| compound | space group | method | least unscreened plasma energy over polarisations [eV] |
|---|---|---|---|
| Sn2GeSiP2 | Fmm2 | ML-r²SCAN | 1.52 |